At the ML-HSE06 level, VKCs2S4 (Fddd) shows an electronic permittivity of 3.47.
At the ML-r²SCAN level, CuZrGe (P63/mmc) shows a predicted band gap of 0.00 eV.
At the ML-r²SCAN level, Ta5Si8 (I4/mcm) shows a formation energy of -0.40 eV/atom.
At the ML-PBEsol level, Ta7WSi16 (I4/mmm) shows a bulk modulus of 201 GPa.
At the ML-r2SCAN with HSE06 band edges level, As vacancy in AlZnGaAsS2 (Pmn21) (remark: further charges may be stable) shows a transition level above valence band (0/-1) of 0.94 eV.
At the ML-HSE06+SOC level, the Si0.09375Ge0.90625–Si0.1875Ge0.8125 heterointerface, (001) orientation, at the in-plane lattice constant of Si0.25Ge0.75 (remark: this method failed a lab check) shows an electron barrier from the first layer into the second of 0.00 eV.
At the ML-r2SCAN+rVV10 level, a film of cubic cadmium telluride (110) on orthorhombic yttrium fluoride (010) (remark: this method failed a lab check) shows a work of separation of 0.26 J/m².
According to ML-HSE06, BIn2FeO6 (R3) has a predicted band gap of 3.70 eV.
At the ML-r2SCAN+rVV10 level, Fm-3m Ca(100) on Cmcm HfTe5(010) (remark: this method failed a lab check) shows a work of separation of 1.73 J/m².
According to ML-r²SCAN, a (11-24) slab of BaGeWO6 (P-31c) (from the bulk band edges) has an ionization potential of 7.26 eV.
At the ML-r2SCAN+rVV10 level, melt-quenched amorphous Nb–Ge–Se–S (18 at.% Nb, 49 at.% Ge, 21 at.% Se and 12 at.% S) (remark: a learned potential made the glass) shows a Young's modulus of 58 GPa.
At the ML-HSE06+SOC level, In0.375Ga0.625As/In0.5Al0.5As0.75P0.25 on GaAs0.375Sb0.625(001) (remark: this method failed a lab check) shows a hole barrier from the first layer into the second of 0.37 eV.
According to ML-r2SCAN with HSE06 band edges, the La5Si3/AlGaN2(0001) interface (remark: this method failed a lab check) has an electron barrier of 0.66 eV.
At the ML-r2SCAN+rVV10 with HSE06 band edges level, a fluorine-on-sulfur substitution in SnBa2S4 (Ama2) (remark: further charges may be stable) shows a transition level above valence band (+1/0) of 2.12 eV.
According to ML-r²SCAN, a neutral missing manganese atom in IrMn2Sc3Ge3 (Aea2) (manganese-rich environment) has a formation energy of 1.11 eV.
At the ML-r2SCAN+rVV10 with HSE06 band edges level, the tetragonal germanium dioxide (100)/monoclinic zirconium triselenide (001) heterointerface shows a valence offset (film less substrate) of -3.45 eV.
According to ML-RPBE, a (110) slab of Pt2Ta (I4/mmm) has an adsorption energy of O by RPBE of -0.47 eV.
At the ML-RPBE level, a (10-10) slab of Ti2Hf3Ge3 (P63/mcm) shows an adsorption energy of O by RPBE of -2.90 eV.
According to ML-r2SCAN+rVV10, a film of titanium disilicide (010) (Fddd) on tetragonal thorium silicate (100) (remark: this method failed a lab check) has a work of separation of 1.17 J/m².
At the ML-r²SCAN level, a-Ti–Ta–Zr–P (44 at.% Ti, 19 at.% Ta, 15 at.% Zr and 22 at.% P) (remark: a learned potential made the glass) shows a density of 7.37 g/cm³.
At the ML-r2SCAN+rVV10 level, AgBSe2 (P21) shows an electron effective mass of 0.80 m_e.
According to ML-r2SCAN+rVV10, melt-quenched amorphous lanthanum hafnium zirconium lutetium oxide (Hf/(La+Hf+Zr+Lu) = 0.32, Zr/(La+Hf+Zr+Lu) = 0.16, Lu/(La+Hf+Zr+Lu) = 0.13) (remark: a learned potential made the glass) has a density of 7.43 g/cm³.
At the ML-r2SCANh level, ordered ZnTi0.0625Hf0.9375S3 (Cmmm) shows a formation energy of -1.45 eV/atom.
According to ML-r²SCAN, Ag2CsAsO4 (I-42m) has a hole mass of 1.36 m_e.